Estimates from a network trained on simulations for materials that may not exist.

ML-r2SCAN+rVV10 predicts that a-Al$_{0.33}$Zr$_{0.29}$B$_{0.22}$Si$_{0.16}$O$_{1.574}$N$_{0.1}$ (remark: a learned potential made the glass) has a density of 3.6 g/cm³.

ML-HSE06, on the structure from r2SCAN+U predicts that Ba1 C1 Ni1 Np1 O6 (P2$_{1}$, No. 4) has an electronic permittivity of 3.8.

ML-r²SCAN predicts that Al2 Li1 Na1 S4 (Imma, No. 74) has a hole mass of 1.2 m_e.

an ML model of a dielectric-dependent hybrid + spin-orbit coupling gives the β-Al$_{0.5}$In$_{0.25}$Ga$_{1.25}$O$_{3}$/β-In$_{0.25}$Al$_{0.75}$GaO$_{3}$ interface on β-In$_{0.25}$Ga$_{1.75}$O$_{3}$(010) (remark: this method failed a lab check) an electron barrier from the first layer into the second of 0.3 eV.